# Approximate values from a learned model for real and hypothetical materials

aluminium oxide (space group C2/m), tellurium dopant on an oxygen site
functional: ML-r2SCAN with HSE06 band edges
remark: further charges may be stable
(1+/0) defect level above the top of the valence band: 2.03 eV

CdZn4Te4S (space group Imm2), interstitial H
functional: ML-DFT-HSE06
remark: further charges may be stable
(1+/0) defect level above the top of the valence band: 1.20 eV

SrNdGaO4 (strontium neodymium gallium oxide) (space group P212121), gallium on the neodymium site
functional: ML-DD-RSH-CAM
remark: further charges may be stable; 4f levels left out
(1+/0) defect level above the top of the valence band: 1.67 eV

AcCl3 (space group P63/m), S on Cl's site
functional: ML-DFT-HSE06
remark: further charges may be stable
(1+/0) defect level above the top of the valence band: 1.93 eV

CuMgInTe3 (copper magnesium indium telluride) (space group I-42d), chromium dopant on a copper site
functional: ML-r2SCAN+rVV10 with HSE06 band edges
remark: further charges may be stable
(1+/0) defect level above the top of the valence band: 0.63 eV

Lu2WO6 (lutetium tungsten oxide) (space group P2/c), chlorine dopant on an oxygen site
functional: ML-r2SCAN with HSE06 band edges
remark: further charges may be stable
(1+/0) defect level above the top of the valence band: 3.80 eV

Sr2OTe (space group P4/nmm), tellurium interstitial
functional: ML-r2SCAN+rVV10 with HSE06 band edges
remark: further charges may be stable
(1+/0) defect level above the top of the valence band: 0.65 eV

Mg6SeS5 (space group C2/m), chlorine dopant on a selenium site
functional: ML-r2SCAN with HSE06 band edges
remark: further charges may be stable
(1+/0) defect level above the top of the valence band: 3.51 eV

Ba2Y(CO3)2F3 (space group Pbcn), bromine dopant on an oxygen site
functional: ML-DD-RSH-CAM
remark: further charges may be stable
(1+/0) defect level above the top of the valence band: 5.94 eV

RbKTe2 (rubidium potassium telluride) (space group P-62m), barium dopant on a potassium site
functional: ML-r2SCAN with HSE06 band edges
remark: further charges may be stable
(1+/0) defect level above the top of the valence band: 1.17 eV

CdZnGe2P4 (space group I-42m), hydrogen in an interstitial position
functional: ML-r2SCAN with HSE06 band edges
remark: further charges may be stable
(1+/0) defect level above the top of the valence band: 1.00 eV

AsNbO4 (space group P31c), niobium interstitial
functional: ML-DFT-HSE06
remark: further charges may be stable
(1+/0) defect level above the top of the valence band: 3.33 eV

Tl2Ti2O7 (space group P21/c), N on O's site
functional: ML-r2SCAN with HSE06 band edges
remark: further charges may be stable
(1+/0) defect level above the top of the valence band: 1.36 eV

CeMnInCl6 (cerium manganese indium chloride) (space group P42nm), chlorine interstitial
functional: ML-DFT-HSE06
remark: further charges may be stable
(1+/0) defect level above the top of the valence band: 0.72 eV

Ba2ZrO4 (barium zirconium oxide) (space group I4/mmm), lanthanum dopant on a barium site
functional: ML-r2SCAN with HSE06 band edges
remark: further charges may be stable
(1+/0) defect level above the top of the valence band: 4.59 eV

Ca3Si4MoW2O20 (space group C2), promethium dopant on a calcium site
functional: ML-DFT-HSE06
remark: further charges may be stable; 4f levels left out
(1+/0) defect level above the top of the valence band: 3.35 eV

WMoS4 (space group Cmm2), interstitial H
functional: ML-DFT-HSE06
remark: further charges may be stable
(1+/0) defect level above the top of the valence band: 0.98 eV

CuZr2O5 (copper zirconium oxide) (space group I4/m), aluminum dopant on a zirconium site
functional: ML-r2SCAN with HSE06 band edges
remark: further charges may be stable
(1+/0) defect level above the top of the valence band: 0.82 eV

Ta2W2O11 (tantalum tungsten oxide) (space group R-3m), tungsten vacancy defect
functional: ML-r2SCAN with HSE06 band edges
remark: further charges may be stable
(1+/0) defect level above the top of the valence band: 2.14 eV

Ba2O(CN2) (space group R-3m), interstitial Ba
functional: ML-DFT-HSE06
remark: further charges may be stable
(1+/0) defect level above the top of the valence band: 3.36 eV

AgMg2AlO4 (space group I-42m), Ag on Mg's site
functional: ML-DFT-HSE06
remark: further charges may be stable
(1+/0) defect level above the top of the valence band: 0.09 eV

Mg2Si2As3P (space group C2), nickel dopant on a magnesium site
functional: ML-r2SCAN with HSE06 band edges
remark: further charges may be stable
(1+/0) defect level above the top of the valence band: 0.19 eV

BaHfN2 (barium hafnium nitride) (space group P4/nmm), magnesium dopant on a hafnium site
functional: ML-DFT-HSE06
remark: further charges may be stable
(1+/0) defect level above the top of the valence band: 0.29 eV

Cd3BeSe4 (cadmium beryllium selenide) (space group P-43m), palladium dopant on a cadmium site
functional: ML-DFT-HSE06
remark: further charges may be stable
(1+/0) defect level above the top of the valence band: 0.21 eV

Sr3Ta6Ge4O26 (space group R3), Ti on Ge's site
functional: ML-r2SCAN with HSE06 band edges
remark: further charges may be stable
(1+/0) defect level above the top of the valence band: 0.94 eV

BaCaAl2Zn2P4 (space group P-1), calcium interstitial
functional: ML-r2SCAN+rVV10 with HSE06 band edges
remark: further charges may be stable
(1+/0) defect level above the top of the valence band: 0.91 eV

In4HfSe8 (indium hafnium selenide) (space group R3m), indium on the selenium site
functional: ML-DFT-HSE06
remark: further charges may be stable
(1+/0) defect level above the top of the valence band: 1.09 eV

NiGeO3 (space group R-3), As on Ge's site
functional: ML-DFT-HSE06
remark: further charges may be stable
(1+/0) defect level above the top of the valence band: 3.85 eV

Mg2BeTeS2 (space group Cmc21), iron dopant on a magnesium site
functional: ML-DFT-HSE06
remark: further charges may be stable
(1+/0) defect level above the top of the valence band: 0.60 eV

Y4Al5N9 (yttrium aluminum nitride) (space group P-62m), carbon dopant on a nitrogen site
functional: ML-DFT-HSE06
remark: further charges may be stable
(1+/0) defect level above the top of the valence band: 0.45 eV

K3AsO3S (space group P21/m), oxygen vacancy defect
functional: ML-DD-RSH-CAM
remark: further charges may be stable
(1+/0) defect level above the top of the valence band: 2.68 eV

molybdenum disilicide (space group P6222), hydrogen in an interstitial position
functional: ML-r2SCAN with HSE06 band edges
remark: further charges may be stable
(1+/0) defect level above the top of the valence band: 0.51 eV